Within ML-GGA-PBEsol, Cu4 Pd3 Pt5 (P-1, No. 2) is found to have a bulk elastic modulus of 226 GPa.

Within ML-r²SCAN, GaRhGe (Pnma) is found to have a bulk elastic modulus of 134 GPa.

Hf2SbAs (P63/mmc) was studied in ML-r²SCAN, where its bulk elastic modulus equals 119 GPa.

Ni4 Sb12 Se1 (Im-3, No. 204) was studied in ML-r²SCAN, where its bulk elastic modulus equals 79 GPa.

Within ML-r²SCAN, Co2 Mg2 Ni1 Pt1 Ti2 (Imm2, No. 44) is found to have a bulk elastic modulus of 137 GPa.

Within ML-r²SCAN, Ta7Ni (Pm-3) is found to have a bulk elastic modulus of 208 GPa.

Within ML-r²SCAN, Ba2Zn3 (Cmcm) is found to have a bulk elastic modulus of 22.7 GPa.

ordered Na<sub>4</sub>Bi<sub>2</sub>SiTe<sub>1.5</sub>Se<sub>5.5</sub> (P1, No. 1) was studied in ML-r2SCAN+rVV10, where its bulk elastic modulus equals 26.5 GPa.